At the ML-r2SCAN+rVV10 with HSE06 band edges level, P-3m1 Sm2O2S(01-11) on P63mc GaN(11-20), fit 2 (remark: 4f levels left out) shows a valence offset (film less substrate) of -0.3 eV.

According to ML-r2SCAN, Ca3Ga2Zn4 (C2/m) has a plasma frequency of 4.2 eV.

At the ML-r2SCAN+rVV10 with HSE06 band edges level, Sb2S3(100) on top of CuGaSe2(101) shows a valence offset (film less substrate) of -0.8 eV.

At the ML-r2SCAN with HSE06 band edges level, ZnO(0001) contacted by SrGe (remark: this method failed a lab check) shows an electron barrier of -0.8 eV.

At the ML-r2SCAN with hybrid band edges level, a-Ta0.7Hf0.3O2.35/GaAs (remark: a learned potential made the glass; this method failed a lab check) shows an electron barrier of 1.4 eV.

At the ML-r2SCAN+rVV10 with HSE06 band edges level, a phosphorus dopant on a selenium site in CaSe4Sr3 (P4/mmm) (in the growth that favours it most) (remark: further charges may be stable) shows a formation energy with Fermi level in mid gap of 0.8 eV.

According to ML-r2SCAN+rVV10, H12I2N8 (C2/c) has a bulk modulus of 18 GPa.

According to ML-r2SCAN, a-HfO2 with a Re3Zr overlayer (remark: a learned potential made the glass; this method failed a lab check) has an effective work function of 3.7 eV.

According to ML-r2SCAN+rVV10, AsSSe (P-3m1) has a plasma frequency of 1.6 eV.

At the ML-r2SCAN level, a neutral Rh vacancy in Sc3Ga12RhO24 (F-43m) (Rh-rich) shows a defect formation energy of 3.8 eV.

At the ML model of a dielectric-dependent hybrid + spin-orbit coupling level, a β-(InxGa1−x)2O3 (x = 0.125)/β-(InxGa1−x)2O3 (x = 0.25) heterostructure on β-Ga2O3(010) (remark: this method failed a lab check) shows a hole barrier from the first layer into the second of -0.1 eV.

At the ML-r2SCAN level, a-ZrO2 with an AgSr overlayer (remark: a learned potential made the glass; this method failed a lab check) shows an effective work function of 3.5 eV.